| Formula | Space group | System | Functional | Remark | Result |
|---|---|---|---|---|---|
| InAgSbAu | Pmn21, orthorhombic | - | ML-r²SCAN | - | ΔE_f -0.06 eV atom⁻¹ |
| amorphous Sb11As9Se37Te43 | - | - | ML-r²SCAN+rVV10 | a learned potential made the glass | formation energy per atom 0.03 eV atom⁻¹ |
| Cd2SrS3 | Cc, monoclinic | native S interstitial (S_i), growth conditions giving the lowest defect formation energy | ML-r²SCAN+rVV10 with HSE06 band edges | further charges may be stable | defect formation energy with E_F halfway between the VBM and CBM 1.08 eV |
| P2TiK4Ga3 | P-4m2 | - | ML-r²SCAN | - | bulk elastic modulus 21.1 GPa |
| PtGe/InGaP2(001) | - | - | ML-r²SCAN | - | interface energy 0.66 J/m^2 |
| La0.5Y0.5Al0.75In0.25O3/LaScO3 interface on a (001) LaScO3 substrate | - | - | an ML model of a dielectric-dependent hybrid with spin–orbit coupling | this method failed a lab check | valence band offset E_v(La0.5Y0.5Al0.75In0.25O3) − E_v(LaScO3) -0.15 eV |
| Ni(As) alloy at 400 K | - | - | ML-r²SCAN | - | ΔG_seg (bulk → GB) -0.67 eV |
| Ga0.5Al0.5As/Al0.5In0.5P interface on a (001) ZnSe substrate | - | - | ML-HSE06 with spin–orbit coupling | this method failed a lab check | valence band offset E_v(Al0.5Ga0.5As) − E_v(In0.5Al0.5P) 0.50 eV |
| largely disordered LaNi–a-ZrO2 interface, interfacial oxygen 2 nm⁻² | - | - | ML-r²SCAN | a learned potential made the glass | unrelaxed interfacial separation energy per unit area 4.12 J/m^2 |
| amorphous Al21.1Si20.3O31N27.5 | - | - | ML-r²SCAN+rVV10 | a learned potential made the glass | material density 2.97 g cm⁻³ |
| indium | I4/mmm, tetragonal | isolated Sn solute atom | ML-r²SCAN | - | solution enthalpy referenced to the pure solute element 0.41 eV |
| CaSi/3C-SiC(110) | - | - | ML-r²SCAN with HSE06 band edges | this method failed a lab check | n-type SBH 0.54 eV |